crystal & symmetry & system & theory & remark & result \\
\hline
Ga$_{0.64}$As$_{0.32}$Sb$_{0.04}$ amorphous alloy & - & - & an ML model of a learned potential & - & density 4.88 g/cm3 \\
WAs & C2/c, No. 15 & - & ML-DFT (PBEsol) & - & shear modulus 102 GPa \\
Sc5Ta4Ga3Te2 & R-3m & - & ML-DFT (r2SCAN) & - & resistivity ρ at 300 K 97 μΩ·cm \\
β-AlGaO$_{3}$/β-Al$_{1.5}$In$_{0.25}$Ga$_{0.25}$O$_{3}$ interface, pseudomorphic on β-Al$_{0.5}$Ga$_{1.5}$O$_{3}$(010) & - & - & an ML model of a dielectric-dependent hybrid + spin-orbit coupling & this method failed a lab check & valence band offset ΔE$_{v}$ (positive if lower in the second layer) 0.19 eV \\
magnesium chromate(VI) (MgCrO$_{4}$) & I$\bar{4}$, No. 82 & - & ML-r2SCAN+U & without LO-TO splitting & highest phonon wavenumber at q = 0 (without LO–TO splitting) 1012 1/cm \\
Cu2O(SeO3) & P213 & - & ML-DD-RSH-CAM with spin-orbit coupling & - & estimated band gap E$_{g}$ 4.80 eV \\
Ga$_{4}$ZnLa$_{5}$(001) slab & Pmm2, No. 25 & - & ML-DFT (r2SCAN) & - & work function φ 2.53 eV \\
IrSb$_{3}$S$_{6}$(10$\bar{1}$) slab & P2$_{1}$/m, No. 11 & from the bulk band edges & ML-hybrid DFT (HSE06) & - & ionization potential 5.26 eV \\
WIrO$_{6}$ & P1, No. 1 & - & ML-r2SCAN+U & - & ε$_{∞}$ 11.4 \\
C6H17Cl3SiO2P2 & P-1 & - & ML-r2SCAN+rVV10 & - & effective mass of a hole (m*$_{h}$) 12.9 m_0 \\
BaH$_{2}$TeO$_{2}$F$_{4}$ & Pmn2$_{1}$, No. 31 & - & ML-DFT (r2SCAN) & - & electron band mass 3.5 m_0 \\
Al$_{5}$IrBa & P4/mmm, No. 123 & neutral Al-site vacancy, at the Al-rich extreme & ML-DFT (r2SCAN) & - & E$_{f}$ 1.26 eV \\
MgIn2GeAs4 & I-42m & - & ML-DFT (r2SCAN) & - & shear modulus 29.0 GPa \\
delta-aluminium oxide hydroxide(010) slab & Pmn2$_{1}$, No. 31 & - & ML-r2SCAN+U & - & ionization potential 5.50 eV \\
Zr2ON2 & Cmc21 & - & ML-DFT (r2SCAN) & - & static dielectric constant 19.3 \\
AlCa$_{2}$PtAg$_{4}$(100) slab & Pbam, No. 55 & - & ML-r2SCAN+rVV10 & - & work function φ 3.37 eV \\